Values estimated by a neural network:

[ML-r²SCAN] SrRhGa₂ (Cmcm, orthorhombic): reflectance (650 nm) = 65 %
[ML-r²SCAN+U+rVV10] GaF₄ (P2₁/c, monoclinic): vibrational free energy (50 K) = 56 meV/atom
[ML-r²SCAN] FePd5Ru2 (I4/mmm): reflectance (650 nm) = 75 %
[ML-r²SCAN] Co₈Al (R3̄m, rhombohedral): net moment = 1.56 μB/atom
[ML-r²SCAN+rVV10] Tl (0001) in contact with tugarinovite-type MoO₂ (1̄01) (remark: this method failed a lab check): contact angle = 68 degrees
[ML-HSE06 with spin–orbit coupling] In₀.₃₇₅Ga₀.₆₂₅As₀.₆₂₅P₀.₃₇₅/InP heterostructure, (001) orientation, at the in-plane lattice constant of InP: predicted first layer's gap = 0.9 eV
[ML-r²SCAN+rVV10 with HSE06 band edges] BiIn2Se4 (P4/nnc), Sb on Se's site (remark: further charges may be stable): transition level below conduction band (0/-1) = 1.6 eV
[ML-r²SCAN] Cs₅Nd₄Hf₄O₁₆F (I4̄, tetragonal): hole Frohlich coupling = 8
[ML-r²SCAN+U] MgVSiO₄ (P4₁22, tetragonal), 300 K: frequency below which heat is carried (90%) = 228 cm-1
[ML-r²SCAN] Ba₃ZnGa₃Ge₂ (P6̄2m, hexagonal): interband ε2 (1.25 eV) = 35
[ML-r²SCAN+rVV10] P4/mmm CoPt(100) on F-43m LiAlGe(110): interface dipole = 0.9 eV
[ML-r²SCAN] Ce₆Al₃Sn₃O₁₀ (Fm3̄m, cubic): Young's modulus = 133 GPa